formula & symmetry & method & predicted band-gap energy [eV] \\
\hline
Al$_{6}$SiHgSb$_{4}$As$_{4}$ & C222$_{1}$, no. 20 & ML-r2SCAN+rVV10 & 1.08 \\